Estimates for ideal, clean interfaces

MnIr(110) (P4/mmm) on a ZrSi2(001) (Cmcm) substrate / surrogate r²SCAN+rVV10 / ideal work of separation 3.94 J m⁻²
CrB(021) (Cmcm) on a SrMg2Bi2(0001) (P-3m1) substrate / surrogate r²SCAN+rVV10 (remark: this method failed a lab check: work of separation) / ideal work of separation 2.02 J m⁻²
P-421c Pd4S(110) on P4/mmm K2PdCl4(100) / surrogate r²SCAN+rVV10 (remark: this method failed a lab check: work of separation) / ideal work of separation 0.88 J m⁻²
Pmmn RuB2(110) on P4/mmm TiAl(110) / surrogate r²SCAN+rVV10 / ideal work of separation 3.92 J m⁻²
OsSb2(110) (Pnnm) on a ZnAl2O4(110) (Fd-3m) substrate / surrogate r²SCAN+rVV10 / ideal work of separation 0.93 J m⁻²
WO2(100) (tugarinovite structure) with an Au(111) overlayer / surrogate r²SCAN+rVV10 (remark: this method has passed no lab check, and failed one on pairs that react) / ideal work of separation 1.35 J m⁻²
Re(0001) (P6_3/mmc) on a SiO2(100) (I-42d) substrate / surrogate r²SCAN+rVV10 (remark: this method failed a lab check: work of separation) / ideal work of separation 2.24 J m⁻²
NbN(100) (Fm-3m) on a Co(10-10) (P6_3/mmc) substrate / surrogate r²SCAN+rVV10 / ideal work of separation 2.64 J m⁻²